Approximate values from a learned model (not simulated directly):

With ML-DFT (r2SCAN), we obtain for La6Si3C2O19 (R32) a first moment of the normalized phonon density of states of 449 cm^-1.